Machine-learning estimates, not calculations

{"compound": "hcp Os(10-10)/rhombohedral NaYS2(0001)", "method": "surrogate r2SCAN+rVV10", "remark": "this method failed a lab check: work of separation", "ideal work of separation [J/m2]": 0.57}
{"compound": "P63/mmc Ti3SiC2(0001) on Pna21 ZnGeN2(100)", "method": "surrogate r2SCAN+rVV10", "remark": "this method failed a lab check: work of separation", "ideal work of separation [J/m2]": 4.21}
{"compound": "cubic PdCu3(100)/monoclinic Ta2Se3(10-1)", "method": "surrogate r2SCAN+rVV10", "ideal work of separation [J/m2]": 1.35}
{"compound": "hexagonal BaAg5(11-21)/CdSb-type ZnAs(100)", "method": "surrogate r2SCAN+rVV10", "remark": "this method failed a lab check: work of separation", "ideal work of separation [J/m2]": 1.31}
{"compound": "marcasite-type NiSb2(010)/HfO2(011) (Pbca)", "method": "surrogate r2SCAN+rVV10", "remark": "this method failed a lab check: work of separation", "ideal work of separation [J/m2]": 0.7}
{"compound": "P63/mmc Co(10-11) on Cmcm TiSi2(021)", "method": "surrogate r2SCAN+rVV10", "ideal work of separation [J/m2]": 3.63}
{"compound": "fluorite-type NiSi2(111)/L12 NbIr3(100)", "method": "surrogate r2SCAN+rVV10", "ideal work of separation [J/m2]": 4.56}
{"compound": "monoclinic TaSe3(001)/C15 PrMg2(110)", "method": "surrogate r2SCAN+rVV10", "ideal work of separation [J/m2]": 2.08}
{"compound": "orthorhombic V2MoO8(010)/trigonal BaMg2Sb2(0001)", "method": "surrogate r2SCAN+rVV10", "ideal work of separation [J/m2]": 1.73}
{"compound": "CoAl(110) on AlF3(01−12) (rhombohedral trifluoride structure)", "method": "surrogate r2SCAN+rVV10", "remark": "this method failed a lab check: a work of adhesion's change between two substrates", "ideal work of separation [J/m2]": 0.45}
{"compound": "monoclinic Pt3Si(11-1)/cubic CeO2(111)", "method": "surrogate r2SCAN+rVV10", "remark": "this method failed a lab check: work of separation", "ideal work of separation [J/m2]": 1.62}
{"compound": "bcc Nb(110)/rhombohedral Ni3S2(10-11)", "method": "surrogate r2SCAN+rVV10", "ideal work of separation [J/m2]": 3.51}
{"compound": "hexagonal Hf(10-11)/rhombohedral Ni3Se2(11-20)", "method": "surrogate r2SCAN+rVV10", "ideal work of separation [J/m2]": 4.29}
{"compound": "Cu(111) on RuB2(210) (ruthenium diboride structure)", "method": "surrogate r2SCAN+rVV10", "remark": "this method has passed no lab check, and failed one on pairs that react", "ideal work of separation [J/m2]": 3.05}
{"compound": "tetragonal WSi2(001)/rhombohedral Ga3PO7(11-20)", "method": "surrogate r2SCAN+rVV10", "remark": "this method failed a lab check: work of separation", "ideal work of separation [J/m2]": 2.5}
{"compound": "hexagonal AuSn(10-11)/cubic Pd3Sn(110)", "method": "surrogate r2SCAN+rVV10", "ideal work of separation [J/m2]": 2.58}